Estimates, from a fitted model

For each compound: ML-estimated band-gap energy [electron volts]; ML-estimated Debye temperature [K]; ML-estimated compression modulus [gigapascals]; ML-estimated total thermal conductivity [W m⁻¹ K⁻¹]
Ga1.78Fe0.22O3 3.7 560 200 6.5
Lu3Al0.5Si0.96Ge0.04S7 2.8 292 77 1.23
K0.6Ag1.4GeSeS2 2.2 195 34.2 0.326
Fe1.9Y0.1Se3O9 2.5 286 32.9 3.16
Ag2MgSiS4 3.3 257 62 0.52
LiPdIBr2 1.5 138 16.4 1.10
IrSn0.61Se1.39 0.9 292 144 5.7
SrCu2Se2 2.0 231 59 1.29
Ge0.72Sn0.28O2 4.2 650 224 28.1
CaGd2B2H14 3.6 433 49.9 2.40
PHg3S4Br 2.6 158 31.2 0.471
Sr1.4La0.6FeSbO6 2.0 472 155 2.80
HoH2IO2 4.4 251 44.2 1.68
Ca1.96Ba0.04Fe6H4O13 (space group P21) 2.1 478 113 4.18
ZnCSNCl 4.4 225 19.8 1.47
CoFeSb6 0.16 282 88 3.38
Cu2CdGeS0.81Se3.19 1.5 239 66 1.50
SbGa2Te2Ag 0.74 204 46.6 1.46
Sn0.6Al0.4O2 4.4 636 216 27.5
Sr2Cu0.4Mg0.6TeO6 3.0 431 123 2.46
Fe0.5Ga0.5F3 4.3 426 29.5 4.96
AgBiF4 4.1 225 64 0.60
GaN0.9997C0.0003 3.4 636 207 176
Sn0.12TePb0.88 0.19 174 41.3 1.57
K3Ta2AsSe5.5S5.5 1.9 180 19.4 0.75
GaSb0.9Bi0.1 0.44 257 57 8.5
InCuFe0.15Ge0.85Se4 1.4 217 41.3 1.74
Li2In2GeO6 4.1 435 100 5.7
B4N 2.9 1400 213 95
Cs0.06MnTl1.94Cl6 2.3 146 19.4 0.62
Sr(GaSe2)2 2.9 223 34.5 1.43
EuIn2P4Ir4 0.45 256 148 4.11